Machine-learning estimates, not calculations

estimated r2SCAN+rVV10 predicts that CuAu(101) on a HfSi(210) substrate (remark: this method has passed no lab check, and failed one on pairs that react) has a work of interfacial separation per unit area of 2.87 J/m2.